glassy W-Se-Ga-Ge (31 at.% Se, 19 at.% Ga and 8 at.% Ge, balance W) by ML-r2SCAN+rVV10 (remark: a learned potential made the glass) -> ΔE_f -0.04 eV per atom
glassy tellurium yttrium niobium lanthanum oxide (Y/(Te+Y+Nb+La) = 0.15, Nb/(Te+Y+Nb+La) = 0.11, La/(Te+Y+Nb+La) = 0.1) by ML-r2SCAN+rVV10 (remark: a learned potential made the glass) -> ΔE_f -1.95 eV per atom
amorphous Ni61La39 oxide by ML-r2SCAN+rVV10 (remark: a learned potential made the glass) -> ΔE_f -2.48 eV per atom
glassy silicon boron magnesium oxide (Si0.86B0.1Mg0.04O1.91) by ML-r2SCAN+rVV10 (remark: a learned potential made the glass) -> ΔE_f -2.93 eV per atom
amorphous Zn62In27W11 oxide by ML-r2SCAN+rVV10 (remark: a learned potential made the glass) -> ΔE_f -1.74 eV per atom
glassy silicon gallium boron zirconium oxide (Ga/(Si+Ga+B+Zr) = 0.25, B/(Si+Ga+B+Zr) = 0.22, Zr/(Si+Ga+B+Zr) = 0.1) by ML-r2SCAN+rVV10 (remark: a learned potential made the glass) -> ΔE_f -2.68 eV per atom
glassy silicon magnesium boron oxide (Mg/(Si+Mg+B) = 0.25, B/(Si+Mg+B) = 0.1) by ML-r2SCAN+rVV10 (remark: a learned potential made the glass) -> ΔE_f -2.92 eV per atom
glassy aluminum hafnium tungsten silicon oxide (Hf/(Al+Hf+W+Si) = 0.16, W/(Al+Hf+W+Si) = 0.15, Si/(Al+Hf+W+Si) = 0.13) by ML-r2SCAN+rVV10 (remark: a learned potential made the glass) -> ΔE_f -3.05 eV per atom